At the ML-r²SCAN+rVV10 level, SmPS4 (space group I41/acd) (at 300 K) shows an isotopically pure lattice thermal conductivity of 1.97 W/(m K).
At the ML-DFT (r2SCAN) level, Ca2ScNbO6 (space group C2/m) (at 300 K) shows an isotopically pure lattice thermal conductivity of 4.5 W/(m K).
According to ML-r²SCAN+rVV10, spinel Y2MgSe4 has a directionally averaged lattice thermal conductivity κ_l at 300 K for a monoisotopic composition (Peierls–Boltzmann equation, r2SCAN) of 5.8 W/(m K).
At the ML-r²SCAN+rVV10 level, In2HgGeF10 (space group I-4m2, #119) (temperature: 300 K) shows an isotopically pure lattice thermal conductivity of 1.15 W/(m K).
According to ML-DFT (r2SCAN), Fr6Zr2PbO9 (space group Cmcm) (at 300 K) has an isotopically pure lattice thermal conductivity of 0.79 W/(m K).
According to ML-DFT (r2SCAN), Cu3In2GaS6 (space group Cc, #9) has a directionally averaged lattice thermal conductivity κ_l at 300 K for a monoisotopic composition (Peierls–Boltzmann equation, r2SCAN) of 5.7 W/(m K).
According to ML-r²SCAN+rVV10, SiTe2 (space group P21/c) has a directionally averaged lattice thermal conductivity κ_l at 300 K for a monoisotopic composition (Peierls–Boltzmann equation, r2SCAN) of 1.23 W/(m K).
According to ML-r²SCAN+rVV10, RbBaSb (space group P63/mmc, #194) (temperature: 300 K) has an isotopically pure lattice thermal conductivity of 0.93 W/(m K).
At the ML-r²SCAN+rVV10 level, CSn (space group P63mc) (temperature: 300) shows a directionally averaged lattice thermal conductivity κ_l at 300 K for a monoisotopic composition (Peierls–Boltzmann equation, r2SCAN) of 160 W/(m K).
According to ML-r²SCAN+U, BiMn2InO6 (space group R3, #146) (temperature: 300 K) has an isotopically pure lattice thermal conductivity of 3.8 W/(m K).
At the ML-DFT (r2SCAN) level, K2NaVO4 (space group C2/m, #12) (temperature: 300 K) shows an isotopically pure lattice thermal conductivity of 1.08 W/(m K).
According to ML-r²SCAN+rVV10, BaGa2Te4 (space group Cccm, #66) has a directionally averaged lattice thermal conductivity κ_l at 300 K for a monoisotopic composition (Peierls–Boltzmann equation, r2SCAN) of 1.84 W/(m K).
At the ML-r²SCAN+U level, Ca2MnTeO6 (space group Fm-3m) (at 300 K) shows an isotopically pure lattice thermal conductivity of 3.9 W/(m K).
At the ML-DFT (r2SCAN) level, Li6Ce3Ge8S19 (space group C2/c) (temperature: 300) shows a directionally averaged lattice thermal conductivity κ_l at 300 K for a monoisotopic composition (Peierls–Boltzmann equation, r2SCAN) of 1.00 W/(m K).
At the ML-DFT (r2SCAN) level, Tl2Ba2La2Mg11F34 (space group P-1, #2) (temperature: 300) shows a directionally averaged lattice thermal conductivity κ_l at 300 K for a monoisotopic composition (Peierls–Boltzmann equation, r2SCAN) of 1.18 W/(m K).
At the ML-r²SCAN+rVV10 level, La3AuGeS7 (space group C2/m, #12) shows a directionally averaged lattice thermal conductivity κ_l at 300 K for a monoisotopic composition (Peierls–Boltzmann equation, r2SCAN) of 2.18 W/(m K).
At the ML-r²SCAN+rVV10 level, Ba2CdBr6 (space group P21/c, #14) (temperature: 300 K) shows an isotopically pure lattice thermal conductivity of 0.51 W/(m K).
According to ML-DFT (r2SCAN), La3Zr3P3O16F4 (space group Pnma) (at 300 K) has an isotopically pure lattice thermal conductivity of 1.58 W/(m K).
According to ML-r²SCAN+rVV10, Zn2ReSe2S2 (space group P1, #1) has a directionally averaged lattice thermal conductivity κ_l at 300 K for a monoisotopic composition (Peierls–Boltzmann equation, r2SCAN) of 9.8 W/(m K).
According to ML-DFT (r2SCAN), ErPtSb (space group F-43m) (at 300 K) has an isotopically pure lattice thermal conductivity of 6.5 W/(m K).
According to ML-r²SCAN+rVV10, Sr6O5S (space group P-6) (at 300 K) has an isotopically pure lattice thermal conductivity of 4.9 W/(m K).
According to ML-DFT (r2SCAN), MnCa2O3 (space group P-3m1, #164) (temperature: 300 K) has an isotopically pure lattice thermal conductivity of 5.9 W/(m K).
At the ML-DFT (r2SCAN) level, ScNbO4 (scandium niobate) (space group P2/c, #13) shows a directionally averaged lattice thermal conductivity κ_l at 300 K for a monoisotopic composition (Peierls–Boltzmann equation, r2SCAN) of 8.3 W/(m K).
At the ML-DFT (r2SCAN) level, CuSiF6 (space group R-3) (at 300 K) shows an isotopically pure lattice thermal conductivity of 5.4 W/(m K).